Estimates for ideal, clean interfaces

HoN(100) [Fm3̄m] with a Mo₅Ge₃(110) [I4/mcm] overlayer
functional: ML-predicted r²SCAN+rVV10
remark: this method failed a lab check: work of separation
work of separation: 2.52 J/m²

LiC(101) [Immm] with a Ta(110) [Im3̄m] overlayer
functional: ML-predicted r²SCAN+rVV10
remark: this method failed a lab check: work of separation
work of separation: 3.11 J/m²

SrMoO₄(112) [I4₁/a] with a PbTe(111) [Fm3̄m] overlayer
functional: ML-predicted r²SCAN+rVV10
work of separation: 0.29 J/m²

I4/mcm Ta5Ge3(110) on R-3 MgPdF6(01-12)
functional: ML-predicted r²SCAN+rVV10
remark: this method failed a lab check: work of separation
work of separation: 4.81 J/m²

PbClF(001) [P4/nmm] with a LaOF(101) [P4/nmm] overlayer
functional: ML-predicted r²SCAN+rVV10
work of separation: 0.37 J/m²

Be(0001)/Re-terminated ReB₂(0001) stack
functional: ML-predicted r²SCAN+rVV10
remark: this method has passed no lab check, and failed one on pairs that react
work of separation: 4.99 J/m²

YPO₄(110) [I4₁/amd] with an YVO₄(110) [I4₁/amd] overlayer
functional: ML-predicted r²SCAN+rVV10
work of separation: 1.35 J/m²

TlBiS₂(101̄4) [R3̄m] with a Nb(110) [Im3̄m] overlayer
functional: ML-predicted r²SCAN+rVV10
remark: this method failed a lab check: work of separation
work of separation: 3.11 J/m²